Surrogate-model predictions for real and hypothetical materials.

At the ML-r2SCAN with HSE06 band edges level, a missing Sr atom in HfSrS3 in Pnma, no. 62 (optimal growth conditions for forming the defect) (remark: further charges may be stable) shows a midgap formation energy of 1.31 eV.
According to ML-r2SCAN+rVV10, MgB2 (10-11)/TlCl (110), coincidence cell 3 (remark: this method failed a lab check) has an ideal work of separation (W_sep) of 0.83 J/m2.
At the ML-DFT (r2SCAN) level, the Cu2AlC/GaSb (110) contact shows a specific interfacial energy of 0.66 J/m2.
According to ML-r2SCAN+rVV10, the Ni (100)–MoSSe monolayer (S side down) interface has an energy per unit area to separate the interface into unrelaxed slabs of 1.79 J/m2.
According to ML-DFT (r2SCAN), the magnesium–silicon anti-site defect pair in MgLaSi2 in P-3m1, no. 164 (charge: 0) has an energy cost of swapping two nearby atoms of 1.67 eV.
At the ML-DFT (r2SCAN) level, a film of Ru3Au on HfO2 (remark: a learned potential made the glass) shows a work per unit area to separate the interface without relaxation of 1.16 J/m2.
At the ML-DFT (r2SCAN) level, Ac3O4F in Cmcm shows a hole effective mass m_h* of 2.32 m_e.
According to ML-r2SCAN, quasi-harmonic to first order, Ca7LaPt2 in C2/m has a mean linear thermal expansion coefficient at 300 K from r2SCAN of 15.9 ppm/K.